Values estimated by a neural network for known or invented materials (not simulated directly)

Crystal; Functional; Remark; Tensile modulus [GPa]
a-(Ta2O5)0.835(TiO2)0.092(GeO2)0.073; ML-r²SCAN+rVV10; a learned potential made the glass; 92
amorphous Cu64Ta36 oxide; ML-r²SCAN+rVV10; a learned potential made the glass; 82
a-In0.59Hf0.41O1.261N0.296; ML-r²SCAN+rVV10; a learned potential made the glass; 121
a-Mg0.67Ti0.33O1.052N0.186; ML-r²SCAN+rVV10; a learned potential made the glass; 127
a-Ti35As26Te25Se14; ML-r²SCAN+rVV10; a learned potential made the glass; 44.2
amorphous Ge21As25Se54; ML-r²SCAN+rVV10; a learned potential made the glass; 17.8
a-Sb4P35Te16Se45; ML-r²SCAN+rVV10; a learned potential made the glass; 16.9
a-(SnO2)0.639(Al2O3)0.19(In2O3)0.109(Ga2O3)0.061; ML-r²SCAN+rVV10; a learned potential made the glass; 134
amorphous Ta86Co14 oxide; ML-r²SCAN+rVV10; a learned potential made the glass; 93
a-(MgO)0.43(SiO2)0.41(BaO)0.16; ML-r²SCAN+rVV10; a learned potential made the glass; 79
amorphous As18B7Se75; ML-r²SCAN+rVV10; a learned potential made the glass; 13.8
a-B30N46H24 (at.%, 2.031 g/cm3); ML-r²SCAN+rVV10; a learned potential made the glass; 129
a-Si0.63Al0.19La0.18O0.907N0.605; ML-r²SCAN+rVV10; a learned potential made the glass; 126
a-(P2O5)0.538(ZrO2)0.462; ML-r²SCAN+rVV10; a learned potential made the glass; 63
a-(Al2O3)0.274(ZrO2)0.484(SiO2)0.242; ML-r²SCAN+rVV10; a learned potential made the glass; 124
a-(Ta2O5)0.576(HfO2)0.305(Al2O3)0.119; ML-r²SCAN+rVV10; a learned potential made the glass; 102